Crystal & Symmetry & Case & Method & Remark & Result \\
\hline
rhombohedral ThPtH$_6$ & R$\bar{3}$m, No. 166 & - & ML-r²SCAN & - & hole effective mass m$_h$* 0.40 m_e \\
Ge$_{33}$Y$_{1.7}$O$_{58.8}$N$_{6.5}$ glass & - & - & an ML model of a learned potential & - & density ρ 3.52 g/cm^3 \\
Bi2W3O12 & Cccm & at 300 K & ML-r²SCAN & - & lattice contribution to thermal conductivity in the isotopically pure limit 1.12 W/mK \\
La(111) on SnO2-ended BaSnO3(001) (cubic perovskite structure) & - & - & ML-r²SCAN+rVV10 with HSE06 band edges & - & E$_c$ − E$_F$ at the interface -0.74 eV \\
Ag4ZrS4 & P-1 & - & ML-r²SCAN+rVV10 & - & formation energy from the elements -0.62 eV per atom \\
Al in Ta at 600 K & - & - & ML-r²SCAN & - & ΔG$_{seg}$ at grain boundaries -0.62 eV \\
triclinic In$_6$Fe$_3$Te$_8$S$_4$ & P1, No. 1 & - & ML-r²SCAN & - & m$_e$* 3.5 m_e \\
tetragonal CsLi$_2$Au$_4$ & P4/mmm, No. 123 & - & ML-r²SCAN & - & modulus of rigidity 15.4 GPa \\
Zn$_{28.8}$Sn$_9$Si$_{5.2}$O$_{57.1}$ glass & - & - & ML-r²SCAN+rVV10 & a learned potential made the glass & Young's modulus E 100 GPa \\
trigonal LiGaSi$_5$As$_6$ & P31m, No. 157 & point defect As$_\text{Li}$ & ML-r²SCAN+rVV10 with HSE06 band edges & further charges may be stable & donor level (+1/0) above E$_v$ 0.63 eV \\
monoclinic Tb(SnH$_3$ON)$_2$(HSnO$_2$)$_3$ & C2, No. 5 & - & ML-HSE & 4f levels left out & estimated band-gap energy 3.14 eV \\
tetragonal Mg$_3$(SO$_4$)$_2$(TeO$_4$) & I4$_1$/amd, No. 141 & - & ML-r²SCAN & - & modulus of rigidity 46.4 GPa \\
amorphous Ca0.8Hf0.2O1.2 on GaN & - & - & ML-r²SCAN with hybrid band edges & a learned potential made the glass; this method failed a lab check & electron tunneling barrier 1.31 eV \\
amorphous Si69Mg26Sr5 oxide & - & - & ML-r²SCAN & a learned potential made the glass & energy of formation (E$_{form}$) -2.94 eV per atom \\
monoclinic NaDyAlTaO$_6$ & Pc, No. 7 & - & ML-LDA & without LO-TO splitting & highest-frequency Γ mode without LO–TO splitting 848 1/cm \\
film of AlSr on a-SiO$_2$ & - & - & ML-r²SCAN & a learned potential made the glass; this method failed a lab check & effective work function 2.87 eV \\
NbSe$_2$/1L-PtS$_2$ junction & - & - & ML-r²SCAN+rVV10 & - & unrelaxed work of adhesion 0.31 J m⁻² \\
monoclinic Ba$_3$Ca$_3$Po$_6$Se$_3$N$_4$O$_{21}$ & Pm, No. 6 & - & ML-r²SCAN & without LO-TO splitting & highest-frequency Γ mode without LO–TO splitting 1122 1/cm \\
Si$_{11.7}$B$_{11.3}$Ti$_{8.6}$Na$_{7.4}$O$_{61.1}$ glass & - & - & ML-r²SCAN with HSE06's shift & a learned potential made the glass; this method failed a lab check & estimated Tauc band gap 4.63 eV \\
Ni8Ga2Si & P2 & - & ML-r²SCAN & - & modulus of rigidity 74 GPa \\
cubic Gd$_2$MgO$_4$ & Fd$\bar{3}$m, No. 227 & point defect Gd$_\text{i}$, at the defect's most favorable μ limit & ML-r²SCAN with HSE06 band edges & further charges may be stable & ΔH$_f$ (E$_F$ = E$_{VBM}$ + E$_g$/2) -1.51 eV \\
P63/mmc GaSe(0001) on Fm-3m Cs2PtCl6(111) & - & - & ML-r²SCAN+rVV10 with HSE06 band edges & - & valence band offset ΔE$_v$ (positive if lower in the substrate) 2.09 eV \\
Be4P6N12S & I-43m & C on S's site & ML-r²SCAN with HSE06 band edges & further charges may be stable & acceptor level (0/-1) above E$_v$ 2.52 eV \\
orthorhombic Nb$_{72}$SnGe$_{23}$N$_{24}$ & Fmm2, No. 42 & - & ML-r²SCAN & - & estimated band-gap energy 0.00 eV \\